Estimates, from a fitted model

Columns: ML-estimated elastic constant C12 [GPa]; ML-estimated melting point [K]; ML-estimated Debye temperature [kelvins]
Ba₂Au₅F₂₁ | 19.2 561 140
VMoRu | 193 1923 410
K₄NaPt₂Br₁₃ | 12.0 746 130
V₂.₃₁Ni₄.₆₉ | 194 1644 480
GeO | 45.5 1023 380
HoW2O2C | 150 2332 380
Fe₀.₅₂Ni₀.₄₈ | 113 1681 430
Eu0.8Ba0.2O (Fm-3m) | 41.6 2214 330